Learned estimates of DFT results (not first-principles results)

Compound  Symmetry  Case  Theory  Remark  Result
triclinic Ag2BaCaCl16Cr2Ge2  P1  -  ML-r2SCAN+rVV10  -  hole mass 8 m_e
Ca3V on amorphous HfSiO4  -  -  ML-r²SCAN  a learned potential made the glass; this method failed a lab check  effective work function 3.7 eV
bilayer of KC2H3O3  -  -  ML-r2SCAN+rVV10  this method failed a lab check  work of separation 0.22 J/m²
tetragonal TaAs(101) on top of ferroelectric orthorhombic HfO2(100)  -  -  ML-r2SCAN+rVV10  this method failed a lab check  work of separation 1.5 J/m²
Pt3Sn(111)/HfC(110) interface  -  -  ML-r2SCAN+rVV10  this method failed a lab check  work of separation 4.0 J/m²
(10-11) trigonal cerium indium oxide Ce6InO12 surface  P-3m1  -  ML-r²SCAN  -  work function 3.7 eV
monoclinic Br6CrSb  C2  -  ML-r2SCAN+U+rVV10  -  mean electron effective mass 4 m_e
monoclinic DyI3O9  P21/c  C-for-O substitution  ML-DD-RSH-CAM  further charges may be stable; 4f levels left out  transition level above valence band (+1/0) 3.7 eV